# Values estimated by a neural network

| formula | symmetry | case | functional | energy cost of swapping two nearby atoms [eV] |
|---|---|---|---|---|
| Sc9ZnGa5PtRh12 | P4/mmm | Ga and Pt on each other's sites, charge: 0 | ML-r2SCAN | 1.1 |
| Y₃Ga₂Ag₃ | I4/mmm | one silver and one gallium atom with their lattice sites swapped, charge: 0 | ML-r2SCAN | 0.2 |
| InCoP₂ | I4̄2d | one cobalt and one indium atom with their lattice sites swapped, charge: 0 | ML-r2SCAN | 2.4 |
| ZrTiSi | P4/nmm | one titanium and one zirconium atom with their lattice sites swapped, charge: 0 | ML-r2SCAN | 0.8 |